Read every value below as a machine-learned estimate of what the stated method would give, not as a calculation or measurement. Some random noise has been added.

Evaluating the E_bind for neutral pair from neutral constituents (> 0 is attractive) for a tellurium-on-oxygen substitution next to a bromine-on-oxygen substitution in tetragonal GeO2 with ML-DFT-HSE06 gives -0.2 eV.
The ML-DFT-r2SCAN data give the work of separation after relaxation for Au(111) bonded to Ti-terminated Ti$_{2}$SC(0001) with Cl at 0.67 monolayer coverage in between (remark: not checked against measurements) as 0.1 J m⁻².
Evaluating the interfacial segregation energy (energy at the preferred interface site, taking the semiconductor interior as zero) for Al occupying one Si site sitting between the a-Ti$_{0.8}$Si$_{0.2}$O$_{2}$ film and the SiGe(100) surface (remark: an idealized interface; a learned potential made the glass) with ML-DFT-r2SCAN gives -1.1 eV.
Estimated segregation energy (negative when the best interface site is more stable than a site inside the semiconductor) for interstitial B at the junction of NbSi$_{2}$ and SiGe(100) (remark: an idealized interface) (ML-DFT-r2SCAN): -3.6 eV.
